Machine-learning estimates, not calculations

[ML-HSE06] hexagonal GaN, one N atom in an interstitial position with the Cd_Ga substitutional defect as its nearest neighbour: charge-conserving binding energy for Cd_Ga(-1) + N_i(0) → Cd_Ga–N_i(-1) = 0.18 eV
[ML-HSE06] molybdenite (MoS2) (P63/mmc), H_i-O_i complex: E_B (neutral) = 0.31 eV
[ML-predicted HSE06] 4H-SiC (P63mc), Au_C-Ge_Si pair: pair binding energy at total charge +1 = 0.16 eV
[ML-HSE06] m-HfO2, one O atom in an interstitial position paired with Cu at an interstitial site at nearest-neighbour distance: E_B (neutral) = 3.91 eV
[ML-predicted HSE06] α-Al2O3 (R-3c), single C atom replacing Al adjacent to the Cd_Al substitutional defect: binding energy (positive if they attract) (C_Al(0) + Cd_Al(-1) → C_Al–Cd_Al(-1)) = 0.53 eV
[estimated HSE06] HfZrO4 (Pc), complex of a Ge atom occupying a Hf site and a Hf vacancy, an ordered alloy: binding energy, neutral complex from neutral partners = 0.73 eV
[surrogate HSE06] CuAu-type InGaAs2, interstitial Ga next to interstitial Li, an ordered alloy: association energy for Ga_i(+1) + Li_i(+1) → Ga_i–Li_i(+2) = -0.08 eV
[ML-estimated HSE06] argutite (GeO2), Mg on the Ge sublattice as a nearest neighbour of substitutional S on the O site: binding energy (positive if they attract) (Mg_Ge(+1) + S_O(+4) → Mg_Ge–S_O(+5)) = 4.71 eV
[ML-HSE06] zinc-blende GaAs, nearest-neighbor pair of a Na atom at an interstitial site and Si replacing a Ga atom: binding energy (positive if they attract) (between neutral defects) = -0.09 eV
[ML-estimated HSE06] fluorite CaF2, As_F-Y_Ca pair: binding energy (positive if they attract) (between neutral defects) = 5.05 eV
[ML-HSE06] β-Si3N4, Ba in place of one Si atom next to an extra, interstitial Li atom: binding energy (positive if they attract) (between neutral defects) = 4.86 eV
[ML-HSE06] B1 MgO, first-neighbour pair formed by Li on the Mg sublattice and Sb at a site normally held by Mg: binding energy, neutral complex from neutral partners = 5.7 eV
[estimated HSE06] monoclinic Ga2O3, nearest-neighbour pair of one Zr atom in place of a host Ga atom and the Be interstitial: fixed-charge binding energy (q = +3) = -0.77 eV
[ML-estimated HSE06] wurtzite AlN (P63mc), S_N substitutional defect paired with the W-on-Al substitution at nearest-neighbour distance: binding energy (positive if they attract) (S_N(+1) + W_Al(+2) → S_N–W_Al(+3)) = -1.1 eV
[ML-HSE06] α-SnO (P4/nmm), Sc on Sn's site next to interstitial Be: binding energy (Fermi level at the conduction band's bottom) = 0.94 eV
[ML-HSE06] α-quartz SiO2, Zn-on-Si substitution next to an empty Si lattice site: binding energy of the pair in charge state -2 = 1.55 eV
[ML-HSE06] monoclinic ZrO2, vacancy of O next to interstitial Mn: binding energy (positive if they attract) (between neutral defects) = 1.05 eV
[surrogate HSE06] diamond, single Mg atom replacing C and an extra Cl atom between lattice sites on neighbouring sites: equilibrium binding energy at the valence band's top = 2.82 eV
[estimated HSE06] rhombohedral LaAlO3 (R-3c), Ca_Al substitutional defect and a single Mo atom replacing Al on neighbouring sites: pair binding energy (Ca_Al(-1) + Mo_Al(0) → Ca_Al–Mo_Al(-1)) = 0.1 eV
[ML-estimated HSE06] BN (F-43m), O_i defect paired with Ca at a site normally held by B at nearest-neighbour distance: energy gain upon Ca_B(-1) + O_i(-2) → Ca_B–O_i(-3) = 0.09 eV
[ML-predicted HSE06] zinc-blende InP (F-43m), copper atom at an interstitial site beside boron on the indium site: binding energy associated with B_In(0) + Cu_i(+1) → B_In–Cu_i(+1) = 0.19 eV
[ML-estimated HSE06] cuprite (Cu2O), nearest-neighbour pair of one Cr atom in an interstitial position and Re substituting for Cu: E_B (neutral) = 0.53 eV
[surrogate HSE06] tungstenite (WS2) (P63/mmc), single Y atom replacing W with the V_W defect as its nearest neighbour: E_B (neutral) = 2.09 eV
[ML-HSE06] InGaZnO4 (P2/m), Ti on the In site beside a Lu atom occupying a Zn site, an ordered alloy: neutral binding energy = -0.13 eV
[ML-predicted HSE06] hafnon, HfSiO4, interstitial Be in the first coordination shell of substitutional Be on the Si site: equilibrium binding energy at the conduction band's bottom = -0.56 eV
[ML-estimated HSE06] zinc-blende ZnTe, N_Te-Fe_i pair: binding energy of the complex formed via N_Te(-1) + Fe_i(+1) → N_Te–Fe_i(0) = 0.66 eV
[estimated HSE06] diamond-cubic Ge (Fd-3m), complex of carbon on the germanium site and lanthanum in place of one germanium atom: binding energy of the neutral pair = 1.06 eV
[ML-predicted HSE06] A-La2O3, complex of Se at a site normally held by O and C occupying one La site at nearest-neighbour separation: complex binding energy with E_F at the conduction band's bottom = 1.59 eV
[ML-estimated HSE06] wurtzite ZnO (P63mc), Be on Zn's site next to Hf on Zn's site: reaction energy gain for Be_Zn(0) + Hf_Zn(+2) → Be_Zn–Hf_Zn(+2) = 0.16 eV
[ML-predicted HSE06] rutile SnO2, Mg_Sn-Mg_Sn pair: binding energy (positive if they attract) (Fermi level at the valence band's top) = 1.01 eV
[surrogate HSE06] zinc-blende SiGe, nearest-neighbour pair of a single Y atom replacing Ge and the F-on-Si substitution, an ordered alloy: binding energy (positive if they attract) (F_Si(+1) + Y_Ge(-1) → F_Si–Y_Ge(0)) = 2.1 eV